Learned estimates of DFT results for materials that may not exist.

Compound, Symmetry, Method, Interband ε2 (1.5 eV)
ErSb2Sc11Te10, "Imm2, no. 44", ML-r2SCAN+rVV10, 5.0
Mn2NiSe4, "C2/m, no. 12", ML-DFT-r2SCAN, 14
Cu4Ga2Hf3, "P-62m, no. 189", ML-DFT-r2SCAN, 23
La6Ta2MnP2Se9, P-42m, ML-r2SCAN+rVV10, 4.4
La2InTe, R3m, ML-r2SCAN+rVV10, 14
Ag3Mg, "Pm-3n, no. 223", ML-DFT-r2SCAN, 8
AlGa2Ti, "P1, no. 1", ML-DFT-r2SCAN, 27
BN8Nb3Sn4, "R-3m, no. 166", ML-DFT-r2SCAN, 10
Au4Si2Bi3, C2/m, ML-r2SCAN+rVV10, 37
AsSe3V3, "P63/m, no. 176", ML-DFT-r2SCAN, 12
Au3La2Ni2Pt2Sn, "Cmcm, no. 63", ML-DFT-r2SCAN, 24
AuIn2La3, "Cmmm, no. 65", ML-DFT-r2SCAN, 27
GeRu3V2, "P63/mmc, no. 194", ML-DFT-r2SCAN, 45
Ni3RhZn4, "P4/mmm, no. 123", ML-DFT-r2SCAN, 23
TaZn2Mo, Pmmm, ML-DFT-r2SCAN, 25
TlNi2SbRh2F2, P4/nmm, ML-DFT-r2SCAN, 19
Ag6Rh, "C2/c, no. 15", ML-DFT-r2SCAN, 24
Ga2Fe3Cu8As2Ru, R-3m, ML-DFT-r2SCAN, 30
Ca8Co4La4Sc3Sr, "Pm, no. 6", ML-DFT-r2SCAN, 20
P3PdS2Y6, "C2/m, no. 12", ML-DFT-r2SCAN, 7
Gd3Ti10In3Sb12, P4/nmm, ML-DFT-r2SCAN, 22
SnWZr, "Pmmn, no. 59", ML-DFT-r2SCAN, 25
OPt2AgB, P4/mmm, ML-DFT-r2SCAN, 14
BaCuZn, C2/m, ML-DFT-r2SCAN, 18
IMgNi2, "P4/mmm, no. 123", ML-DFT-r2SCAN, 15
AuMo2W6, "C2/m, no. 12", ML-DFT-r2SCAN, 37
Au4Mg4Sr5, "P4/nmm, no. 129", ML-DFT-r2SCAN, 17
Ga2Ni9V, "P4/mmm, no. 123", ML-DFT-r2SCAN, 58
Ga2InMg2, "P4/mbm, no. 127", ML-DFT-r2SCAN, 33
AlRhZr2, "Amm2, no. 38", ML-DFT-r2SCAN, 30
Al2Au6IrSi3Sn6, "R3m, no. 160", ML-DFT-r2SCAN, 23
GaScSn6, "Pmm2, no. 25", ML-DFT-r2SCAN, 45